Q: What does ML-hybrid DFT (HSE06) give for NiSnP3 in Cc?
A: The estimated energy gap is 0.00 eV.

Task: estimate the ML-hybrid DFT (HSE06) result for Pb3SeS2 in C2/c.
Answer: estimated energy gap 0.80 eV

Task: estimate the ML-DD-r2SCANH with spin-orbit coupling result for Li2GeBr4 in Cmmm.
Answer: estimated energy gap 4.18 eV

Task: estimate the ML model of an optimally tuned hybrid with spin-orbit coupling result for BaAl4O7 in C2/c.
Answer: estimated energy gap 7.18 eV

Task: estimate the ML-hybrid DFT (HSE06) result for RbBeFe4Ni2AsO12 in C2/c.
Answer: estimated energy gap 2.99 eV

Task: estimate the ML-hybrid DFT (HSE06) result for La2Ce4O11 in C2/m.
Answer: estimated energy gap 3.61 eV

Q: What does ML-hybrid DFT (HSE06) give for CsNi5Se8 in F-43m?
A: The estimated energy gap is 0.00 eV.

Q: What does ML-hybrid DFT (HSE06) give for FeSc2CoO6 in P1?
A: The estimated energy gap is 3.01 eV.